These calculated values have been blurred a little, so none is exact.

For the charge-state transition level (2-/0) referenced to the VBM of the complex formed by a La-on-Hf substitution and a N-on-O substitution in monoclinic HfO2 (P21/c, no. 14) (remark: La_Hf–N_O(0) has rearranged away from the named sites; the host may rearrange around La_Hf–N_O(0)), approximate PBE0 yields about 2.74 eV.
Modelling the complex formed by a La-on-Zr substitution and an Y-on-Zr substitution in ordered Hf0.5Zr0.5O2 (Pc, no. 7, chemically ordered alloy) with approximate DFT-HSE06, one finds that the binding energy of the complex for neutral pair from neutral constituents (positive means attraction) is about 1.06 eV.
Applied to the complex formed by a Ca-on-Zr substitution and a F-on-O substitution in m-ZrO2, approximate DFT-r2SCAN gives the minimum computed energy of the pair at 4.91 Å relative to the pair at its shortest separation (total charge -1) as 0.55 eV.
Approximate DFT-HSE06 puts the charge-state transition level (0/4+) referenced to the VBM for the complex formed by a C-on-Al substitution and a N-on-O substitution in alpha-Al2O3 (remark: C_Al–N_O(+4) has rearranged away from the named sites) at 1.68 eV.
Based on approximate DFT-r2SCAN, the ΔE_seg (bulk Si → interface) for Tl substituting for Ge or Si at the Si0.75Ge0.25/Si(001) heterointerface (1.69·10¹⁴ at./cm²) (remark: the alloy is an ordered stand-in) is estimated at about -0.09 eV.
Method: approximate DFT-HSE06; property: highest saddle-point energy for solute jumps; structure: Sc migration by the vacancy mechanism in GeO2 (P42/mnm, rutile, on Ge's site, paired with a vacancy of Ge, charge -5) (remark: The guest and the vacancy have formal charges of one sign, so they may repel, and be kept together only by the definition); value: about 2.8 eV.
We consider the complex formed by an Y-on-Al substitution and interstitial N in wurtzite AlN, for which the approximate DFT-r2SCAN metastable charge-state transition level (2-/-) referenced to the VBM is 4.41 eV.
The approximate DFT-r2SCAN functional places the 3D migration energy Em (upper bound) for Ni interstitial migration in monoclinic ZrO2 (P21/c, no. 14, +2 charge state) (remark: At the highest saddle the closed shell isn't the lowest electronic state; If the spin changes on the way, to 2 unpaired electrons, the barrier in r2SCAN could be as low as 3.06 eV; If the spin changes on the way, to 2 unpaired electrons, the barrier in HSE06 could be as low as 2.79 eV) at 4.07 eV.
Approximate r2SCAN (Ansatz, relaxing) | the Co Σ5(310) grain boundary with C at interstitial site 1 | segregation energy per defect | about -1.05 eV
Result for the copper interstitial at the interface between In0.5Al0.5As and the InP(001) substrate (1.43·10¹⁴ at./cm²), approximate DFT-HSE06 level, ΔE_seg (In0.5Al0.5As bulk → interface): 0.06 eV.
Here the binding energy of the complex for neutral pair from neutral constituents (positive means attraction) for the complex formed by a Ga-on-Si substitution and F in an interstitial position in zincblende Si0.5Ge0.5 (chemically ordered alloy) (remark: Ga_Si–F_i(0) can rearrange into a lower defect; Ga_Si–F_i can rearrange into a lower defect; F_i can rearrange into a lower defect) is given by approximate DFT-HSE06 as about 1.91 eV.
The table lists the approximate DFT-HSE06 binding energy of the complex for Fermi energy at the conduction band edge (positive means attraction) for the complex formed by an Al-on-Ga substitution and an O-on-N substitution in wurtzite GaN as 0.3 eV.
Checked the approximate DFT-HSE06 migration barrier along [0 1 0] for W interstitial migration in ordered crystalline ZnGaInO4 (P2/m, no. 10, +4 charge state) (remark: In r2SCAN a form with the displaced host atom further from the guest, or the host further rearranged, lies up to 0.8 eV below the lowest compact form) and got 1.26 eV.
In the case of the complex formed by a Cl-on-O substitution and a Ga-on-Zn substitution in zincite (ZnO), the binding energy of the complex for neutral pair from neutral constituents (positive means attraction) from approximate DFT-HSE06 is about -0.30 eV.
If approximate DFT-HSE06 is used for the complex formed by an Al-site vacancy and H in an interstitial position in zincblende AlAs (F-43m, no. 216) (remark: v_Al–H_i can rearrange into a lower defect; v_Al can rearrange into a lower defect), the resulting binding energy of the complex for neutral pair from neutral constituents (positive means attraction) is about 2.95 eV.
